Surrogate-model predictions

When monoclinic NbAs$_2$(20$\bar{1}$) on top of cubic ScSe(100) is calculated with ML-estimated r2SCAN+rVV10, the ideal work of separation is 1.76 J m⁻².
When Fm-3m Ag(110) on R-3m NaScO2(10-11) is calculated with ML-estimated r2SCAN+rVV10 (remark: this method failed a lab check: work of separation), the ideal work of separation is 0.82 J m⁻².
We ran ML-estimated r2SCAN+rVV10 on tetragonal TaO$_2$(100) on top of cubic Rb$_2$O(100) (remark: this method failed a lab check: work of separation) and found that its ideal work of separation is 0.55 J m⁻².
When hexagonal Zr(0001) on top of trigonal SiO$_2$(10$\bar{1}$1) is calculated with ML-estimated r2SCAN+rVV10 (remark: this method failed a lab check: work of separation), the ideal work of separation is 3.05 J m⁻².
We ran ML-estimated r2SCAN+rVV10 on tetragonal Mo$_2$B(211) on top of tetragonal TiAlN$_2$(110) [rock salt (100)] and found that its ideal work of separation is 2.54 J m⁻².
When AlB2-type YSi$_2$(10$\bar{1}$0) on top of tetragonal Zr$_5$Te$_4$(110) is calculated with ML-estimated r2SCAN+rVV10, the ideal work of separation is 1.2 J m⁻².
When hexagonal Ru$_7$B$_3$(10$\bar{1}$0) on top of tetragonal Co$_2$B(211) is calculated with ML-estimated r2SCAN+rVV10, the ideal work of separation is 4.69 J m⁻².
When orthorhombic RuB$_2$(001) on top of tetragonal NbAs(001) is calculated with ML-estimated r2SCAN+rVV10, the ideal work of separation is 4.32 J m⁻².
We ran ML-estimated r2SCAN+rVV10 on bcc K(110) on top of monoclinic ZnWO$_4$(110) (remark: this method failed a lab check: work of separation) and found that its ideal work of separation is 1.58 J m⁻².
When C2/m Sr2Ru3O10(10-1) on Cmcm LaRh(010) is calculated with ML-estimated r2SCAN+rVV10, the ideal work of separation is 4.08 J m⁻².
We ran ML-estimated r2SCAN+rVV10 on Pm-3m Na3OCl(100) on P-3m1 HfS2(0001) and found that its ideal work of separation is 0.48 J m⁻².
We ran ML-estimated r2SCAN+rVV10 on Cmcm ScSi(001) on P63/mcm Ti5Si3(10-10) and found that its ideal work of separation is 2.97 J m⁻².
When hexagonal MoC(10$\bar{1}$1) on top of tetragonal BaTe$_2$(100) is calculated with ML-estimated r2SCAN+rVV10 (remark: this method failed a lab check: work of separation), the ideal work of separation is 1.57 J m⁻².
When orthorhombic Sb$_2$Se$_3$(100) on top of cubic AlAs(110) is calculated with ML-estimated r2SCAN+rVV10, the ideal work of separation is 0.41 J m⁻².
We ran ML-estimated r2SCAN+rVV10 on orthorhombic ScGe(111) on top of tetragonal TiH$_2$(101) and found that its ideal work of separation is 1.78 J m⁻².
We ran ML-estimated r2SCAN+rVV10 on bcc V(110) on top of cubic TiCoSb(110) (remark: this method failed a lab check: work of separation) and found that its ideal work of separation is 4.44 J m⁻².